Estimates, from a fitted model

# ML-estimated enthalpy of formation ΔH_f [eV/atom]; ML-estimated atomic volume Ω [Å³]
Rb2NaPuCl6 (rubidium sodium plutonium chloride), -2.3 31.0
intermetallic U3Sn, -0.17 23.6